Estimated by a model fitted to DFT

formula & method & remark & W$_{sep}$ [J/m^2] \\
\hline
Cmmm Nb5B6(010) on Pnma CaTiO3(100) & ML-r2SCAN+rVV10 & this method failed a lab check: work of separation & 2.71 \\